Predictions of a model fitted to DFT (not simulated directly):

[ML-r2SCAN shifted to the HSE06 gap] AlCOY (P63mc, hexagonal): ideal PCE at 0.5 μm absorber thickness (direct transitions only) = 1.8 %
[ML-r2SCAN+U shifted to the HSE06 gap] AgF6MoSn (P42nm, tetragonal): ideal PCE at 0.5 μm absorber thickness (direct transitions only) = 0.6 %
[ML-r2SCAN shifted to the HSE06 gap] La3NOSe2 (P-1, triclinic): ideal PCE at 0.5 μm absorber thickness (direct transitions only) = 4.6 %
[ML-r2SCAN+rVV10 shifted to the HSE06 gap] C19H16N2 (P42/m): ideal PCE at 0.5 μm absorber thickness (direct transitions only) = 0.2 %
[ML-r2SCAN+U shifted to the HSE06 gap] F4FeTi (C2/c, monoclinic): ideal PCE at 0.5 μm absorber thickness (direct transitions only) = 4.5 %
[ML-r2SCAN+rVV10 shifted to the HSE06 gap] As10Ca10Cs9Li9Si4 (P-1, triclinic): ideal PCE at 0.5 μm absorber thickness (direct transitions only) = 22.2 %
[ML-r2SCAN+rVV10 shifted to the HSE06 gap] Br4Cs2I2Re (C2/m, monoclinic): ideal PCE at 0.5 μm absorber thickness (direct transitions only) = 6.9 %
[ML-r2SCAN shifted to the HSE06 gap] Na2LiRhH6 (P-3m1): ideal PCE at 0.5 μm absorber thickness (direct transitions only) = 0.0 %
[ML-r2SCAN+rVV10 shifted to the HSE06 gap] Na2P2Rb2S6 (C2/m, monoclinic): ideal PCE at 0.5 μm absorber thickness (direct transitions only) = 0.1 %
[ML-r2SCAN shifted to the HSE06 gap] CaNb2O21P6 (C2/m, monoclinic): ideal PCE at 0.5 μm absorber thickness (direct transitions only) = 0.1 %
[ML-r2SCAN+rVV10 shifted to the HSE06 gap] Pb28H32CdMo2O4P2S4 (P-1): ideal PCE at 0.5 μm absorber thickness (direct transitions only) = 21.1 %
[ML-r2SCAN shifted to the HSE06 gap+SOC] F6LiRb2Sb (R3, rhombohedral): ideal PCE at 0.5 μm absorber thickness (direct transitions only) = 0.0 %